Estimated by a model fitted to DFT

ML-r²SCAN+rVV10 predicts that hexagonal Ru(10-11)/tetragonal InBi(001) has a work of interfacial separation of 2.5 J/m2. ML-r²SCAN+rVV10 predicts that cubic ZrIr3(111)/orthorhombic BaGeO3(001) (remark: this method failed a lab check: work of separation) has a work of interfacial separation of 1.4 J/m2. ML-r²SCAN+rVV10 gives tetragonal CdZnTe2(100) [zincblende (110)]/hexagonal ZnO(0001)B a work of interfacial separation of 0.9 J/m2. ML-r²SCAN+rVV10 gives Fm-3m PbS(100) on P63mc KSnAs(10-10) a work of interfacial separation of 0.6 J/m2. ML-r²SCAN+rVV10 gives Fm-3m Cu(100) on Fm-3m Xe(111) (remark: this method failed a lab check: work of separation) a work of interfacial separation of 0.3 J/m2. ML-r²SCAN+rVV10 gives cubic TiRe(110)/trigonal ZrS2(0001) (remark: this method failed a lab check: work of separation) a work of interfacial separation of 2.4 J/m2. ML-r²SCAN+rVV10 predicts that cubic Ti2C(100)/cubic YAg(110) has a work of interfacial separation of 2.5 J/m2. ML-r²SCAN+rVV10 predicts that rhombohedral As(0001)/cubic YH2(111) has a work of interfacial separation of 1 J/m2.